Predictions of a model fitted to DFT for known or invented materials:

formula & functional & remark & dens. [g/cc] \\
\hline
non-crystalline 27.7Al$_{2}$O$_{3}$·51.1HfO$_{2}$·14.2Ta$_{2}$O$_{5}$·7.1TiO$_{2}$ & ML-r2SCAN+rVV10 & a learned potential made the glass & 6.87 \\
non-crystalline 53.6SiO$_{2}$·37.2HfO$_{2}$·9.3Al$_{2}$O$_{3}$ & ML-r2SCAN+rVV10 & a learned potential made the glass & 4.69 \\
amorphous C63Al37 oxide & ML-r2SCAN+rVV10 & a learned potential made the glass & 2.66 \\
amorphous Hf54Al34Si12 oxide & ML-r2SCAN+rVV10 & a learned potential made the glass & 6.84 \\
amorphous Hf57Si27Ta16 oxide & ML-r2SCAN+rVV10 & a learned potential made the glass & 7.10 \\
non-crystalline 62.2HfO$_{2}$·15.2Al$_{2}$O$_{3}$·15.9ZrO$_{2}$·6.7Ga$_{2}$O$_{3}$ & ML-r2SCAN+rVV10 & a learned potential made the glass & 7.27 \\
non-crystalline 63ZrO$_{2}$·27.4Nb$_{2}$O$_{5}$·9.6B$_{2}$O$_{3}$ & ML-r2SCAN+rVV10 & a learned potential made the glass & 4.72 \\
amorphous Cu69Ti31 oxide & ML-r2SCAN+rVV10 & a learned potential made the glass & 5.06 \\
amorphous Bi77Co23 oxide & ML-r2SCAN+rVV10 & a learned potential made the glass & 8.11 \\
non-crystalline 37TeO$_{2}$·26GeO$_{2}$·21SiO$_{2}$·16WO$_{3}$ & ML-r2SCAN+rVV10 & a learned potential made the glass & 4.71 \\
non-crystalline 38.7Al$_{2}$O$_{3}$·38.7ZrO$_{2}$·16.9Lu$_{2}$O$_{3}$·5.6B$_{2}$O$_{3}$ & ML-r2SCAN+rVV10 & a learned potential made the glass & 5.18 \\
non-crystalline As$_{38}$Se$_{43}$S$_{19}$ & ML-r2SCAN+rVV10 & a learned potential made the glass & 4.02 \\
amorphous Si59Ge24Co17 oxide & ML-r2SCAN+rVV10 & a learned potential made the glass & 2.88 \\
a-Ta$_{46}$Ga$_{32}$Ge$_{11}$Sb$_{11}$ & ML-r2SCAN+rVV10 & a learned potential made the glass & 11.48 \\
non-crystalline Si$_{0.79}$Ge$_{0.21}$O$_{0.27}$N$_{1.153}$ & ML-r2SCAN+rVV10 & a learned potential made the glass & 3.34 \\
non-crystalline (SnO$_{2}$)$_{0.835}$(SiO$_{2}$)$_{0.134}$(In$_{2}$O$_{3}$)$_{0.031}$ & ML-r2SCAN+rVV10 & a learned potential made the glass & 6.05 \\
non-crystalline Ge$_{19}$As$_{43}$Se$_{38}$ & ML-r2SCAN+rVV10 & a learned potential made the glass & 4.53 \\
non-crystalline Ge$_{52}$Si$_{35}$As$_{13}$ & ML-r2SCAN+rVV10 & a learned potential made the glass & 4.57 \\
amorphous Si47Zn35Ga12Al6 oxide & ML-r2SCAN+rVV10 & a learned potential made the glass & 3.51 \\
a-Cu$_{31}$Zr$_{31}$Zn$_{25}$Al$_{13}$ & ML-r2SCAN & a learned potential made the glass & 6.90 \\
a-Fe$_{51}$Co$_{38}$Y$_{11}$ & ML-r2SCAN & a learned potential made the glass & 7.41 \\
non-crystalline 43.9Al$_{2}$O$_{3}$·56.1GeO$_{2}$ & ML-r2SCAN+rVV10 & a learned potential made the glass & 3.79 \\
a-Ta$_{69}$Zr$_{17}$P$_{14}$ & ML-r2SCAN & a learned potential made the glass & 13.22 \\
non-crystalline (HfO$_{2}$)$_{0.77}$(ZnO)$_{0.23}$ & ML-r2SCAN+rVV10 & a learned potential made the glass & 8.91 \\
non-crystalline 67.5SiO$_{2}$·15.9Al$_{2}$O$_{3}$·13.2La$_{2}$O$_{3}$·3.3B$_{2}$O$_{3}$ & ML-r2SCAN+rVV10 & a learned potential made the glass & 3.39 \\
amorphous Hf84Mg16 oxynitride with 50% N & ML-r2SCAN+rVV10 & a learned potential made the glass & 9.30 \\
non-crystalline (Al$_{2}$O$_{3}$)$_{0.57}$(Y$_{2}$O$_{3}$)$_{0.35}$(La$_{2}$O$_{3}$)$_{0.08}$ & ML-r2SCAN+rVV10 & a learned potential made the glass & 4.24 \\
non-crystalline (SiO$_{2}$)$_{0.59}$(HfO$_{2}$)$_{0.41}$ & ML-r2SCAN+rVV10 & a learned potential made the glass & 4.85 \\
non-crystalline 21.2Nb$_{2}$O$_{5}$·40HfO$_{2}$·27.9WO$_{3}$·10.9TeO$_{2}$ & ML-r2SCAN+rVV10 & a learned potential made the glass & 5.93 \\
non-crystalline Ga$_{4}$Ge$_{17}$Te$_{79}$ & ML-r2SCAN+rVV10 & a learned potential made the glass & 5.45 \\
non-crystalline 49.4MgO·17.6Al$_{2}$O$_{3}$·32.9SiO$_{2}$ & ML-r2SCAN+rVV10 & a learned potential made the glass & 2.87 \\
amorphous Ge10In17Te73 & ML-r2SCAN+rVV10 & a learned potential made the glass & 5.67 \\